According to ML-r²SCAN with HSE06 band edges, a Mg atom occupying an In lattice site (MgIn) in orthorhombic InPO4 (space group No. 63) (under the most favorable growth conditions for the defect) (remark: further charges may be stable) has a formation energy with Fermi level in mid gap of 0.48 eV.

According to ML-r²SCAN with HSE06 band edges, substitutional Tb on the Cu site in monoclinic Cu3KTe2 (space group C2/m, No. 12) (remark: further charges may be stable; 4f levels left out) has a transition level above valence band (0/-1) of 1.20 eV.